Estimates, from a fitted model

For each compound: ML-estimated electronic permittivity; ML-estimated hardness [GPa]; ML-estimated characteristic Debye temperature [K]; ML-estimated melting point [kelvins]; ML-estimated band gap energy [electron volts]
Bi0.24Er0.76VO4: 4.41, 6.1, 375, 1711, 2.96
Eu7Nb3O18: 4.57, 8.3, 391, 2210, 3.33
Er2Se2O7 (No. 227): 3.65, 4.64, 341, 1353, 4.45
Al3Zn3Sb3As2: 11.7, 3.92, 280, 1187, 1.12
CsMo2CoO8: 3.58, 4.33, 251, 1244, 2.22
CeCo4P12: 21.5, 12.6, 620, 1559, 0.18
CaTi4Cd3O12: 5.5, 8.3, 536, 1742, 3.12
La2MnCuO6: 6.7, 8.1, 390, 1854, 0.99
TbYbO3: 3.89, 9.2, 401, 2629, 4.21
ZnBr: 4.16, 0.51, 158, 637, 3.55
Fe2Te3O8: 4.24, 2.99, 272, 1039, 2.68
Mg0.87Nb1.13Pb1.83O6.39: 5.5, 6.0, 346, 1499, 2.86
Cd0.97Be0.03Se: 6.2, 0.94, 184, 1426, 1.83
Cd0.92Zn0.08O: 5.2, 4.11, 341, 1506, 2.59
F3K: 2.25, 0.72, 228, 412, 3.66
AlIO4: 3.49, 5.3, 332, 934, 4.37
BSbS3: 6.8, 1.38, 213, 747, 2.32
CaPrGaO4: 3.86, 7.1, 470, 1940, 4.84
In3Sb2P6: 14.7, 3.60, 238, 932, 0.73
Al0.1Ga0.9N: 4.97, 15.8, 638, 2146, 3.55
Rb2Sc3AsO8: 3.22, 6.0, 436, 1714, 4.79
Hf0.48Y0.52O1.9: 4.02, 12.5, 511, 2653, 5.03
AlGa5N6: 4.89, 16.1, 649, 2195, 3.73
Hg2AuI7 (P-1): 6.2, 0.63, 92.5, 502, 1.70
MnIrF6: 2.80, 3.39, 228, 780, 2.14
K0.97Cs0.03Br: 2.32, 0.071, 166, 985, 7.18
H2IrO3: 7.9, 6.3, 377, 918, 1.25
Gd2NiO4: 4.75, 6.9, 378, 2153, 3.54
AlF4: 2.09, 4.50, 542, 668, 7.62
SeF6: 1.92, 0.95, 152, 154, 6.77